Properties predicted by machine learning (not first-principles results):

| crystal | theory | remark | result |
|---|---|---|---|
| amorphous Zr0.9Al0.1O1.95 on InGaP2 | ML-r²SCAN with hybrid band edges | a learned potential made the glass; this method failed a lab check | ΔEc (Zr0.9Al0.1O1.95 minus InGaP2) 1.53 eV |
| amorphous In1O0.91N0.39 on Si | ML-r²SCAN with hybrid band edges | a learned potential made the glass; this method failed a lab check | ΔEc (In1O0.91N0.39 minus Si) -1.31 eV |
| amorphous Si0.6Ti0.4O2 on single-layer WSe2 | ML-r²SCAN with hybrid band edges | a learned potential made the glass; this method failed a lab check | ΔEc (Si0.6Ti0.4O2 minus WSe2) 0.48 eV |
| amorphous LuHoO3 on GaN | ML-r²SCAN with hybrid band edges | a learned potential made the glass; this method failed a lab check; 4f levels left out | ΔEc (LuHoO3 minus GaN) 1.29 eV |
| amorphous Ga0.8Ta0.2O1.7 on GaN | ML-r²SCAN with hybrid band edges | a learned potential made the glass; this method failed a lab check | ΔEc (Ga0.8Ta0.2O1.7 minus GaN) 0.98 eV |
| amorphous Ca0.9B0.1O1.05 on 4H-SiC | ML-r²SCAN with hybrid band edges | a learned potential made the glass; this method failed a lab check | ΔEc (Ca0.9B0.1O1.05 minus 4H-SiC) -0.45 eV |
| amorphous Ba0.7P0.3O1.45 on 4H-SiC | ML-r²SCAN with hybrid band edges | a learned potential made the glass; this method failed a lab check | ΔEc (Ba0.7P0.3O1.45 minus 4H-SiC) 1.02 eV |
| amorphous Si0.9Co0.1O1.95 on GaN | ML-r²SCAN with hybrid band edges | a learned potential made the glass; this method failed a lab check | ΔEc (Si0.9Co0.1O1.95 minus GaN) 3.34 eV |
| amorphous Al2Sr2O5 on GaN | ML-r²SCAN with hybrid band edges | a learned potential made the glass; this method failed a lab check | ΔEc (Al2Sr2O5 minus GaN) 1.96 eV |
| amorphous Ta0.8La0.2O2.3 on single-layer WSe2 | ML-r²SCAN with hybrid band edges | a learned potential made the glass; this method failed a lab check | ΔEc (Ta0.8La0.2O2.3 minus WSe2) 0.73 eV |
| amorphous ZnO on Ge | ML-r²SCAN with hybrid band edges | a learned potential made the glass; this method failed a lab check | ΔEc (ZnO minus Ge) 0.04 eV |
| amorphous La0.8B0.2S1.5 on Si | ML-r²SCAN with hybrid band edges | a learned potential made the glass; this method failed a lab check | ΔEc (La0.8B0.2S1.5 minus Si) 1.37 eV |
| amorphous Pr0.7Ga0.3O1.5 on single-layer MoTe2 | ML-r²SCAN with hybrid band edges | a learned potential made the glass; this method failed a lab check; 4f levels left out | ΔEc (Pr0.7Ga0.3O1.5 minus MoTe2) 2.58 eV |
| amorphous In0.9Al0.1O1.5 on GaN | ML-r²SCAN with hybrid band edges | a learned potential made the glass; this method failed a lab check | ΔEc (In0.9Al0.1O1.5 minus GaN) -1.43 eV |
| amorphous Zr0.9Sr0.1O1.9 on Si | ML-r²SCAN with hybrid band edges | a learned potential made the glass; this method failed a lab check | ΔEc (Zr0.9Sr0.1O1.9 minus Si) 1.25 eV |
| amorphous Al0.7Sc0.3O1.5 on single-layer WS2 | ML-r²SCAN with hybrid band edges | a learned potential made the glass; this method failed a lab check | ΔEc (Al0.7Sc0.3O1.5 minus WS2) 2.11 eV |